Estimated by a model fitted to DFT

## m-HfO2, N substituting for O and one Lu atom in place of a host Hf atom on neighbouring sites
surrogate HSE06 results
reaction energy gain for Lu_Hf(-1) + N_O(+5) → Lu_Hf–N_O(+4): 1.4 eV

## bulk 2H-WSe2, Be_i, q = +2
ML-r2SCAN results
long-range migration barrier: 0.8 eV

## θ-Al2O3, nearest-neighbour configuration of the O monovacancy and an extra Li atom between lattice sites
ML-estimated HSE06 results
binding energy, neutral complex from neutral partners: 1.71 eV

## β-Ga2O3, O interstitial beside Mo at a Ga site
estimated HSE06 results
energy gain upon Mo_Ga(+1) + O_i(-2) → Mo_Ga–O_i(-1): 1.85 eV

## bulk 2H-WS2, Mg_W-Nb_W complex
estimated HSE06 results
remark: shallow levels aren't counted
ε(0/-1) above the valence band maximum: 0.1 eV

## silicon, Ag on Si's site next to Te on Si's site
estimated HSE06 results
binding energy associated with Ag_Si(-1) + Te_Si(0) → Ag_Si–Te_Si(-1): 2.16 eV

## Hf0.5Zr0.5O2 in hafnia's polar orthorhombic form, with Hf and Zr in alternate (001) planes, Ca substituting for Zr as a nearest neighbour of the B-on-Zr substitution
ML-HSE06 results
binding energy (attraction positive) for B_Zr(-1) + Ca_Zr(-2) → B_Zr–Ca_Zr(-3): 0.2 eV

## rock-salt MgO, nearest-neighbour configuration of Sb occupying one Mg site and the Mg monovacancy
estimated HSE06 results
reaction energy gain for Sb_Mg(+3) + v_Mg(-1) → Sb_Mg–v_Mg(+2): 1.84 eV